Estimated by a model fitted to DFT

estimated r2SCAN+rVV10 run on film of TaB2(10-11) on Pd3S(001) finished: work of separation = 2.85 J/m²
estimated r2SCAN+rVV10 run on film of Co2Si(001) on KI(110) (remark: this method failed a lab check: work of separation) finished: work of separation = 0.71 J/m²
estimated r2SCAN+rVV10 run on film of PdHg(111) on Co2FeAl(100) finished: work of separation = 3.25 J/m²
estimated r2SCAN+rVV10 run on film of MoSi2(110) on Ni3P(110) finished: work of separation = 3.14 J/m²
estimated r2SCAN+rVV10 run on interface between Tl(0001) and Y2Si2O7(111) (remark: this method failed a lab check: a work of adhesion's change between two substrates) finished: work of separation = 0.49 J/m²
estimated r2SCAN+rVV10 run on Pm-3m FeCo(110) on P21/c Pd7Se2(001) finished: work of separation = 2.92 J/m²
estimated r2SCAN+rVV10 run on film of PrOI(001) on NiO(100) finished: work of separation = 0.37 J/m²
estimated r2SCAN+rVV10 run on Pa-3 CuS2(110) on Cmmm Nb5B6(010) finished: work of separation = 4.03 J/m²
estimated r2SCAN+rVV10 run on film of NbIr3(100) on InS(100) (remark: this method failed a lab check: work of separation) finished: work of separation = 2.55 J/m²
estimated r2SCAN+rVV10 run on film of Dy2O2Te(101) on PbS(110) finished: work of separation = 0.62 J/m²
estimated r2SCAN+rVV10 run on film of Nb2AlC(0001) on YGe3(001) finished: work of separation = 3.77 J/m²
estimated r2SCAN+rVV10 run on Ag(111) on VC(110) (rock salt structure) (remark: this method has passed no lab check, and failed one on pairs that react) finished: work of separation = 2.49 J/m²
estimated r2SCAN+rVV10 run on film of LaSb(100) on Ti2O3(11-20) finished: work of separation = 1.43 J/m²
estimated r2SCAN+rVV10 run on film of Cr(110) on ScNiBi(110) (remark: this method failed a lab check: work of separation) finished: work of separation = 2.85 J/m²
estimated r2SCAN+rVV10 run on film of LaInO3(001) on Bi2O2Se(103) finished: work of separation = 1.11 J/m²
estimated r2SCAN+rVV10 run on film of Bi2TeO6(010) on Ba4Sb2O(001) finished: work of separation = 1.3 J/m²